Machine-learning estimates, not calculations

crystal & method & remark & W$_{sep}$ [J/m²] \\
\hline
monoclinic Ba$_{2}$TiO$_{4}$(10$\bar{1}$)/rhombohedral NdAlO$_{3}$(11$\bar{2}$0) interface & ML-r²SCAN+rVV10 & - & 1.69 \\
Pnma Pt3Ge2(001) on Pc Ag2ZnSiS4(010) & ML-r²SCAN+rVV10 & this method failed a lab check: work of separation & 0.71 \\
hexagonal Y$_{5}$Si$_{3}$(10$\bar{1}$0)/tetragonal Ti$_{4}$O$_{5}$(100) interface & ML-r²SCAN+rVV10 & - & 2.38 \\
hexagonal Tm(0001)/cubic TiW(110) [bcc (110)] interface & ML-r²SCAN+rVV10 & - & 3.25 \\